Estimates, from a fitted model

ML-estimated band gap [eV]
aluminum gallium copper sulfide Al0.5Ga1.5CuS3.5 2.39
AgCl0.97I0.03 3.14
Cu2.05Mn0.98Si0.0396Sn0.9504Se4 1.27
AsB2BrH2 3.70
tin vanadium oxide SnVO3 1.33
aluminum silver telluride Al3AgTe5 2.30
As2Ce5Cl3S9 2.27
Ca2GeS4 2.96
potassium erbium copper sulfide K3Er3CuS7 2.36
europium yttrium selenide EuY2Se4 1.72
TmH2NO5 4.58
K6Gd2Tl6SCl16 3.75
Li0.05Na0.95YO2 6.19
Li0.6Tl1.4In2SiS6 (Cc, #9) 2.82
hafnium silver selenide HfAg2Se3 1.04
Mg(SmS2)2 2.83
PV2O4 0.95
Li2NiTe0.8W1.2O8 3.19
cesium scandium silver chloride Cs2ScAgCl6 (Fm-3m, #225) 4.59
barium cobalt oxide Ba3Co2O6 1.04
Br0.15Cl1.85Co 3.80
Cu8SnS6 1.24
Ba2Mn2.98V0.02Sb2O2 0.76
B4CrH6O6 3.54
SbO2NCl6 2.62
neodymium cadmium sulfide Nd6Cd5S14 2.40
Mg0.2Sr1.8Sb2S3Se2 1.55
Co2Te2O7 2.76
manganese indium yttrium oxide MnIn0.5Y1.5O4 3.01
Li2.9Se0.1As0.8 2.06
Y2Sb5F21 5.27
RbLuS1.7Te0.3 3.29